Throughout this document, values are a machine-learned model's estimates of what the named functional would produce, not calculations or measurements. Some random noise has been added.

For reference, the ML-predicted r2SCAN minimum segregation energy (interface minus semiconductor interior, at the most favourable site) for the Ta3Au (relaxed from COD 1510309)/Si(110) heterointerface hosting the Sc interstitial (remark: an idealized interface) is -4.2 eV.
The segregation energy (best interface site versus semiconductor bulk, negative values favour pile-up) for Be occupying one Si site where Nb3Au2 (relaxed from COD 1510447) meets SiGe(110) (remark: an idealized interface), according to ML-predicted r2SCAN, is -1.0 eV.
Evaluating the dopant segregation energy (best interface site relative to the semiconductor interior, negative if the interface is preferred) for one Al atom in an interstitial position in the interfacial region of PdGa5 (relaxed from COD 1522867)/Si(110) (remark: an idealized interface) with ML-predicted r2SCAN gives about -2.7 eV.
For interstitial Zr sitting between the Ta2B (relaxed from COD 1511330) film and the Si(111) surface (remark: an idealized interface), ML-predicted r2SCAN gives the segregation energy (energy change on moving the dopant from inside the semiconductor to its most stable interface site) as -3.4 eV.
System: the S interstitial where Sc2Sb (relaxed from COD 8100587) meets SiGe(001) (remark: an idealized interface); functional: ML-predicted r2SCAN; segregation energy (minimum dopant energy over interface sites minus its energy within the semiconductor): -5.16 eV.
For the segregation energy (dopant energy at the best interface site minus that inside the semiconductor) of Se at a site normally held by Ge at the interface of amorphous Ho0.7Si0.3O1.41N0.16 on Ge(001) (remark: an idealized interface; a learned potential made the glass), ML-predicted r2SCAN yields -1.2 eV.
The energy of segregation (dopant at the optimal interface site minus dopant in the semiconductor) obtained with ML-predicted r2SCAN for Sc5Si3 on SiGe(001) with a single Ni interstitial at the interface (remark: an idealized interface) is -2.0 eV.
The short answer is that the ML-predicted r2SCAN segregation energy per atom (most stable interface position minus a position inside the semiconductor) for Se substituting for Si at the interface of SiGe(110) with an overlayer of Ca (remark: an idealized interface) is about -2.85 eV.
The interfacial segregation energy (energy at the preferred interface site, taking the semiconductor interior as zero) obtained with ML-predicted r2SCAN for a single Co interstitial at the Si(110) face beneath a layer of Au (remark: an idealized interface) is -1.2 eV.
Method: ML-predicted r2SCAN; property: interfacial dopant segregation energy; structure: Zn on a host lattice site at the interface of SiGe(110) with an overlayer of VGe2 (CrSi2 type) (remark: an idealized interface); value: about -0.7 eV.
The ML-predicted r2SCAN segregation energy (final minus initial energy as the dopant leaves the semiconductor interior for the best interface site) for Cl at an interstitial site at the plane of contact between Ni and Si(001) (remark: an idealized interface) is -2.56 eV.
ML-predicted r2SCAN | interstitial B at the interface of Si(001) with an overlayer of Nb3Ge (A15) (remark: an idealized interface) | interfacial segregation energy (energy at the preferred interface site, taking the semiconductor interior as zero) | -3.7 eV
The interfacial segregation energy (energy at the preferred interface site, taking the semiconductor interior as zero) obtained with ML-predicted r2SCAN for Al at an interstitial site in the interfacial region of CoSi2/Ge(111) (remark: an idealized interface) is about -1.81 eV.
Result for an extra Nb atom between lattice sites at the junction of LaB6 and Si(111) (remark: an idealized interface), ML-predicted r2SCAN level, interface segregation energy (referenced to the dopant inside the semiconductor, negative if the best interface site attracts it): -0.9 eV.
With ML-predicted r2SCAN, the interface segregation energy (referenced to the dopant inside the semiconductor, negative if the best interface site attracts it) for the amorphous Ta0.6Si0.4O2.3/Si(001) heterointerface hosting an extra S atom between lattice sites (remark: an idealized interface; a learned potential made the glass) is -2.1 eV.
What does ML-predicted r2SCAN give for the bulk-to-interface transfer energy (dopant energy at the best interface site minus that in the semiconductor) of the TiGe2/Si(111) heterointerface hosting an interstitial vanadium atom (remark: an idealized interface)? -1.9 eV.
ML-predicted r2SCAN | substitutional Sb located at the Si(001)/V2B3 boundary (remark: an idealized interface) | interface segregation energy (referenced to the dopant inside the semiconductor, negative if the best interface site attracts it) | -1.20 eV
The entry for an extra S atom between lattice sites at the plane of contact between YGa2 and Si(001) (remark: an idealized interface) records the ML-predicted r2SCAN best-site segregation energy (interface minus semiconductor interior) as about -4.3 eV.
